Values estimated by a neural network for known or invented materials

| Crystal | Space group | System | Method | Remark | Result |
|---|---|---|---|---|---|
| Cs2AgAlSb2 | Ibam | - | ML-hybrid DFT (HSE06) | - | optical permittivity ε_opt 8.1 |
| Ge2SeS | Pmc21 | Cl on S's site | an ML model of the study of a defect (r2SCAN+rVV10, against HSE06's band edges, with one trapped carrier's self-interaction removed) | further charges may be stable | defect formation energy E_f (E_F at midgap, most favorable chemical potentials) 0.87 eV |
| RuCu | Fd-3m | - | ML-DFT (r2SCAN) | - | formation energy from the elements 0.18 eV/atom |
| monoclinic Ag2Al2SeTe3 | C2 | - | ML-hybrid DFT (HSE06) | - | optical permittivity ε_opt 6.93 |
| YFeIn2 | Cmcm | In and Fe on each other's sites, charge: 0 | ML-DFT (r2SCAN) | - | E_f (close antisite pair) 0.80 eV |
| rhombohedral Ba3Mn2IrS9 | R-3m | - | ML-hybrid DFT (HSE06) | - | predicted energy gap 0.00 eV |
| CsAsOF4 | P21/c | - | ML-DFT (r2SCAN) | - | m_h 23.1 m0 |
| Sc/6H-SiC(000-1) contact | - | - | ML-DFT (r2SCAN) | - | interfacial energy γ -1.02 J/m2 |
| monoclinic V2BW5 | P2_1/c | (010) surface | ML-DFT (r2SCAN) | - | work function 4.64 eV |
| cubic Zn8Te7S | F-43m | - | ML-DFT (r2SCAN) | - | predicted energy gap 1.42 eV |
| tetragonal Fr2AgLuF6 | I4/m | - | ML-DFT (r2SCAN) | - | electronic dielectric permittivity ε_el (r2SCAN meta-GGA) 2.54 |
| triclinic BaLaMgWO5N | P1 | absolute temperature 300 K | ML-DFT (r2SCAN) | - | lattice thermal conductivity without isotope scattering 2.64 W/m·K |
| Nb2Sn2Se4O5 | P-43m | temperature: 300 | ML-DFT (r2SCAN) | - | direction-averaged phonon thermal conductivity of the isotopically pure crystal at room temperature from the Boltzmann transport equation with r2SCAN 4.2 W/m·K |
| non-crystalline SiO2–Al2O3–La2O3 (78 mol% SiO2, 15.9 mol% Al2O3, 6.1 mol% La2O3) | - | - | ML-DFT (r2SCAN) | a learned potential made the glass | predicted electronic band gap taking tail states into account 4.35 eV |
| orthorhombic FeGe3S8F48 | Cccm | - | ML-r2SCAN+rVV10 | - | bulk modulus B 15.1 GPa |
| rhombohedral GdAlSiO | R-3m | - | ML-DFT (r2SCAN) | - | modulus of elasticity in shear 60 GPa |